Neural-network predictions.

* PdO (P42/m), Pd migration by the interstitial mechanism, charge: 2, path: the easiest: ML-r²SCAN on a learned potential's paths activation energy for migration 0.50 eV
* HfInScS5 (C2/c), interstitial Sc diffusion, ion charge: 1, path: the easiest: ML-HSE06 on a learned potential's paths activation energy for migration 1.58 eV
* MgZnSe2 (P-4m2), Mg migration by the vacancy mechanism, charge: 2, path: the easiest: ML-r²SCAN+rVV10 on a learned potential's paths activation energy for migration 0.83 eV
* ZnTiO3 (zinc metatitanate) (R-3), v_Zn migration, ion charge: 2, path: the easiest: ML-HSE06 on a learned potential's paths activation energy for migration 0.76 eV
* BiGa3Ca2S8 (Cc), v_S migration, ion charge: -2, path: the easiest: ML-r²SCAN on a learned potential's paths activation energy for migration 0.75 eV
* TlAg7Al8S16 (I-4), Ag migration by the interstitial mechanism, charge: 1, path: the easiest: ML-r²SCAN on a learned potential's paths activation energy for migration 0.21 eV
* Bi6CdMn3Zr2O18 (R3), v_Bi migration, ion charge: 2, path: the easiest: ML-r²SCAN on a learned potential's paths activation energy for migration 2.09 eV
* Re2Sc4O (I4/mmm), v_Sc migration, ion charge: 2, path: the easiest: ML-r²SCAN+rVV10 on a learned potential's paths activation energy for migration 0.84 eV
* CaSiO3 (P212121), Si migration by the vacancy mechanism, charge: 2, path: the easiest: ML-HSE06 on a learned potential's paths activation energy for migration 1.46 eV
* Ga2HgO4 (Fd-3m), v_O migration, ion charge: -2, path: the easiest: ML-HSE06 on a learned potential's paths activation energy for migration 0.75 eV
* WAg2Cu3Cd9Ca (P1), interstitial Ag diffusion, path: the easiest: ML-r²SCAN on a learned potential's paths activation energy for migration 0.25 eV
* Fe2Sr2Bi2O (I4/mmm), Fe migration by the vacancy mechanism, charge: 2, path: the easiest: ML-HSE06 on a learned potential's paths activation energy for migration 1.07 eV
* In2SbAs (P-4m2), In migration by the interstitial mechanism, path: the easiest: ML-r²SCAN+rVV10 on a learned potential's paths activation energy for migration 0.60 eV
* InFe4 (I4/m), v_Fe migration, path: the easiest: ML-r²SCAN on a learned potential's paths activation energy for migration 0.61 eV
* Y2O3 (Pnma), Y migration by the vacancy mechanism, charge: 3, path: the easiest: ML-HSE06 on a learned potential's paths activation energy for migration 1.97 eV
* Ag3SbS3 (silver thioantimonite) (P2_12_12_1), v_Ag migration, ion charge: 2, path: the easiest: ML-HSE06 on a learned potential's paths activation energy for migration 0.29 eV